# Neural-network predictions for possibly hypothetical materials

[ML-r²SCAN+rVV10] ZrMgAs4Se9 in P21, monoclinic, (110) slab, from the bulk band edges: ionization potential = 5.6 eV
[ML-r²SCAN+U] GaSi2O6 in P-1, triclinic, (110) slab, from the bulk band edges: ionization potential = 7.8 eV
[ML-r²SCAN+rVV10] NaCeSe2 in R-3m, (01-18) surface, from the bulk band edges: ionization potential = 4.0 eV
[ML-r²SCAN+U] In2O5Te in P21/c, monoclinic, (100) slab, from the bulk band edges: ionization potential = 6.5 eV
[ML-DFT-r2SCAN] HfSr3O5 in I4/mcm, tetragonal, (001) slab, from the bulk band edges: ionization potential = 3.1 eV
[ML-DFT-r2SCAN] Al2Mg2SrN4 in Cm, monoclinic, (201) slab, from the bulk band edges: ionization potential = 3.4 eV
[ML-DFT-r2SCAN] AlGd3O6 in Cmc21, orthorhombic, (110) slab, from the bulk band edges: ionization potential = 5.3 eV
[ML-DFT-HSE06] B2Mg4O7 in P-1, triclinic, (001) slab, from the bulk band edges: ionization potential = 7.1 eV